# Surrogate-model predictions for known or invented materials (not first-principles results)

| compound | space group | system | functional | remark | result |
|---|---|---|---|---|---|
| orthorhombic C3Cd6Os3Tc2V4 | No. 25 | - | ML-DFT (r2SCAN) | - | T_ord (mean field) 151 K |
| orthorhombic Al2Ga3Sr3 | No. 63 | (001) facet | ML-DFT (r2SCAN) | - | tensile surface stress τ averaged over in-plane directions 0.8 N/m |
| orthorhombic MnVZr2 | No. 71 | - | ML-DFT (r2SCAN) | - | volume-specific absorption cross-section σ_abs/V of a small sphere in H₂O (400–700 nm) 12 μm²/μm³ |
| Nb2RhPd | P4/mmm | - | ML-DFT (r2SCAN) | - | imaginary part of the dielectric constant due to interband transitions at 5 eV 12 |
| monoclinic PS2Sn6Te3 | No. 12 | - | ML-r2SCAN+rVV10 | - | Q_LSP (−ε′/ε″) at 633 nm 0.1 |
| monoclinic Cd5O8Ti | No. 12 | - | ML-r2SCAN+U | - | constant-volume specific heat capacity at 298 K 0.40 J g⁻¹ K⁻¹ |
| CaCN2 | I-42d | (100) surface | ML-DFT (r2SCAN) | - | tensile surface stress τ averaged over in-plane directions 0.0 N/m |
| TiN(001) on top of BaO-terminated BaZrO3(001) | - | - | ML-r2SCAN+rVV10 | - | separation between the metal and substrate slabs 2.5 Å |
| BaMgO2 | Pnma | - | ML-DFT (r2SCAN) | - | vibrational Helmholtz free energy at 100 K 51 meV/atom |
| monoclinic PdSr2Zn2 | No. 12 | - | ML-DFT (r2SCAN) | - | lowest unscreened intraband plasma energy over electric-field directions 2.7 eV |
| monoclinic AlHoLa2O6 | No. 14 | - | ML-hybrid DFT (HSE06) | 4f levels left out | predicted band gap with SOC 6.3 eV |
| orthorhombic Ir2PtRu4Si4Tm3 | No. 38 | - | ML-DFT (r2SCAN) | probably metallic, and in good metals electrons carry most of the heat | κ_min 1.0 W/(m K) |
| monoclinic CoF3Rb | No. 12 | - | ML-r2SCAN+U | - | E_ZPE 40 meV/atom |
| Sc6TeAl | P4/mmm | - | ML-DFT (r2SCAN) | - | volume-specific absorption cross-section σ_abs/V of a small sphere in H₂O (400–700 nm) 22 μm²/μm³ |
| tetragonal CdF6Rb2Zn | No. 123 | - | ML-DFT (r2SCAN) | - | net magnetic moment μ 0.00 μB/atom |
| tetragonal Ag3Au4Ir | No. 123 | - | ML-DFT (r2SCAN) | - | lowest plasmon excitation energy 19 eV |
| LaY2Mg3Pt2Pd | Amm2 | - | ML-DFT (r2SCAN) | - | cohesive energy E_c 4.5 eV atom⁻¹ |
| rhombohedral LaNNb2 | No. 166 | - | ML-DFT (r2SCAN) | - | fraction of incident sunlight absorbed by an opaque specimen 38 % |
| hexagonal Co8Cr2Ir3Pt | No. 187 | - | ML-DFT (r2SCAN) | - | resistivity × MFP, worst axis 17 ×10⁻¹⁶ Ω m² |
| BaSb2O6 | P-31m | - | ML-r2SCAN+U | - | vibrational Helmholtz free energy at 50 K 68 meV/atom |
| Hf3Sc3NiRu2 | Immm | - | ML-DFT (r2SCAN) | - | imaginary part of the dielectric constant due to interband transitions at 1.25 eV 28 |
| orthorhombic Mg6Pd5Zn | No. 71 | - | ML-DFT (r2SCAN) | - | imaginary part of the dielectric constant at a wavelength of 633 nm 6 |
| triclinic Sb14SnSr2Y10Zn | No. 1 | - | ML-r2SCAN+rVV10 | - | DOS at the Fermi level (SOC included) 0.15 per eV per atom |
| tetragonal GaPa6Sb2 | No. 121 | - | ML-DFT (r2SCAN) | probably metallic, and in good metals electrons carry most of the heat | κ_min 0.50 W/(m K) |
| orthorhombic N4Sc2Sr3 | No. 58 | at a temperature of 300 K | ML-DFT (r2SCAN) | - | 100 × κ_C/(κ_P + κ_C) 14 |
| monoclinic C2H8N2O7V2Be2 | No. 4 | - | ML-r2SCAN+U+rVV10 | - | average volume per atom 9.0 Å³ per atom |
| monoclinic CsNp2O7 | No. 10 | - | ML-DFT (r2SCAN) | - | vibrational Helmholtz free energy at 1000 K -304 meV/atom |
| monoclinic Be3HN2O3Re | No. 6 | - | ML-DFT (r2SCAN) | - | r2SCAN band gap without spin-orbit coupling 1.8 eV |
| trigonal GaNi4PdSn8 | No. 162 | - | ML-DFT (r2SCAN) | - | unscreened free-electron (Drude) plasma energy 5.1 eV |
| tetragonal Ir15VZn4 | No. 123 | - | ML-DFT (r2SCAN) | - | resistivity × MFP, worst axis 13 ×10⁻¹⁶ Ω m² |
| orthorhombic Au5Ni3 | No. 65 | - | ML-DFT (r2SCAN) | - | μ_0M_s 0.04 T |
| orthorhombic As7Eu4Fe8Ge | No. 74 | - | ML-DFT (r2SCAN) | - | average sound speed v_avg 2.6 km s⁻¹ |